Estimates, from a fitted model

Columns: ML-estimated zero-frequency dielectric constant; ML-estimated energy of formation [eV/atom]; ML-estimated incompressibility [GPa]
NdCo0.94Mn0.06O3 is 19.5, -2.60, 172
Mg3Al4P6O24 [P-1] is 6.0, -2.99, 104
Sr5Ta3.11Nb0.89O15 is 33.5, -3.30, 128
V2Ni3F16 is 5.5, -2.54, 24.9
Sr3LaNb3S12 is 24.1, -1.66, 53
Ca6Mg3W5S22 is 13.5, -1.33, 47.7
Zn3(FeO3)2 is 15.4, -1.76, 173
Y2TeCoO6 is 14.2, -2.59, 107
NdPO3 is 13.0, -3.19, 105
Cu3(SeO3)3H2O is 8.0, -0.91, 37.0
Ag2P2H10PdCl2O11 is 5.6, -1.23, 31.6
NaBiTe2O8 is 20.8, -1.30, 92
Ca2SrWO6 is 18.8, -3.03, 124
Cu0.21Zn0.79SeO3 is 8.9, -1.24, 45.5
Mn4ErCo3O10 [Cm] is 14.0, -2.07, 168
ZnTeReO6 is 14.5, -1.49, 55
Hf2.7Zr0.3SnO8 is 20.0, -3.37, 201
Bi0.66Y0.34VO4 is 30.0, -2.35, 100
Cd0.95Ni0.05O [F-43m] is 17.8, -1.29, 145
Cs2Cd2Br3Cl12 is 6.1, -1.00, 10.9
Ca2Co(OH)6 is 12.0, -1.71, 54
CaGd0.0032Sc0.1568Co0.92Si1.92O6 is 8.6, -2.97, 120
Gd2F5 is 8.7, -4.15, 76
Sm2Hf2O7 [Fd-3m] is 28.5, -3.84, 175